These calculated values have been blurred a little, so none is exact

approximate HSE06 gives F on O's site next to N on O's site in monoclinic HfO2 (P21/c) a pair binding energy (energy cost of separating the pair) for F_O^• + N_O^•• ⇌ (F_O–N_O)^••• of -0.31 eV.
approximate HSE06 gives the F_i–Li_Ga complex in GaN (remark: Li_Ga–F_i can rearrange into a lower defect) a triple acceptor level (2-/3-) above Ev of 2.56 eV.